A fitted model's guesses for known or invented materials:

hexagonal SrRuSi (No. 187) by ML-GGA-PBEsol => formation energy -0.4 eV per atom
monoclinic ZnPdLa4(111) slab (No. 12) by ML-r²SCAN => work function 2.8 eV
monoclinic Li5InS4 (No. 12) by ML-r²SCAN+rVV10 => bulk modulus 45 GPa
monoclinic SrTiVO6 (No. 5) by ML-r²SCAN => mean electron effective mass 10 electron masses